Machine-learning estimates for known or invented materials

[ML-DFT-r2SCAN] CsAlO2 [P63/mmc]: phonon contribution to the Helmholtz free energy (T = 298 K) = 23 meV atom⁻¹
[ML-DFT-r2SCAN] C4CoN4Rb3 [R3c]: phonon contribution to the Helmholtz free energy (T = 298 K) = 34 meV atom⁻¹
[ML-DFT-r2SCAN] CuGaNdO5Sr [Cm]: phonon contribution to the Helmholtz free energy (T = 298 K) = 22 meV atom⁻¹
[ML-DFT-r2SCAN] CoH4Na [Pnma]: phonon contribution to the Helmholtz free energy (T = 298 K) = 134 meV atom⁻¹
[ML-r2SCAN+U] CoTiF6 [P-1]: phonon contribution to the Helmholtz free energy (T = 298 K) = 21 meV atom⁻¹
[ML-r2SCAN+U] Mg3Mn4Si3O12Se [P-43n]: phonon contribution to the Helmholtz free energy (T = 298 K) = 52 meV atom⁻¹
[ML-DFT-r2SCAN] SrF4 [Fdd2]: phonon contribution to the Helmholtz free energy (T = 298 K) = -3 meV atom⁻¹
[ML-DFT-r2SCAN] CsRh3 [I4/mcm]: phonon contribution to the Helmholtz free energy (T = 298 K) = -52 meV atom⁻¹
[ML-DFT-r2SCAN] Al4Lu4O11 [C2]: phonon contribution to the Helmholtz free energy (T = 298 K) = 48 meV atom⁻¹
[ML-DFT-r2SCAN] GaIn2P3 [Cc]: phonon contribution to the Helmholtz free energy (T = 298 K) = -6 meV atom⁻¹
[ML-r2SCAN+rVV10] PRbSn [P6_3mc]: phonon contribution to the Helmholtz free energy (T = 298 K) = -43 meV atom⁻¹
[ML-r2SCAN+rVV10] AsBaLi [P6_3/mmc]: phonon contribution to the Helmholtz free energy (T = 298 K) = -29 meV atom⁻¹